{"formula": "CsErCdTe3", "sg": "Cmcm, orthorhombic", "case": "titanium-on-erbium substitution (Ti_Er), in the growth that favours it most", "xc": "ML-r2SCAN+rVV10 with HSE06 band edges", "remark": "further charges may be stable", "formation energy at the VBM for charge state +1 [eV]": 0.06}
{"formula": "MgSnAs2", "sg": "I-42d, tetragonal", "case": "at 300 K", "xc": "ML-DFT-r2SCAN", "C_V [MJ/(m³ K)]": 1.41}
{"formula": "Lu2Sc6Mn3Ag9Rh3O25", "sg": "C2/m, monoclinic", "xc": "ML-r2SCAN with spin–orbit coupling", "r2SCAN gap with SOC [eV]": 0.64}
{"formula": "Ni2(TeO4)3", "sg": "R-3, rhombohedral", "xc": "ML-r2SCAN+U", "K/μ": 1.41}
{"formula": "Sc5CoZn4", "sg": "P4/mmm", "xc": "ML-DFT-r2SCAN", "logarithmic volume derivative of the magnetic moment": 1.17}
{"formula": "Ti6NiC4", "sg": "Cmcm, orthorhombic", "xc": "ML-DFT-r2SCAN", "Im ε_inter at ħω = 1 eV": 33.7}
{"formula": "La3RhAl3Si2", "sg": "P-62m, hexagonal", "xc": "ML-DFT-r2SCAN", "absorptive part ε_2 of the complex permittivity for 633 nm light": 23.9}
{"formula": "La2Ni4IrAu", "sg": "Amm2, orthorhombic", "xc": "ML-DFT-r2SCAN", "plasmonic quality factor −ε_1/ε_2 at 633 nm": 0.12}